Machine-learning estimates for materials that may not exist (not calculations).

Ho1 Ru1 Sb1 (P6̄2m), neutral Ho monovacancy, Ho-rich regime; ML-DFT (r2SCAN); formation energy: 3.4 eV
Ag3 K1 Se1 Te1 (P1̄), neutral Se monovacancy, Se-rich regime; ML-r2SCAN+rVV10; formation energy: 2.0 eV
BaMnSb2 (I4/mmm), neutral Sb vacancy, Sb-rich; ML-r2SCAN+rVV10; formation energy: 1.6 eV
PC6N2OF11 (P-1), neutral N vacancy, N-rich; ML-r2SCAN+rVV10; formation energy: 2.0 eV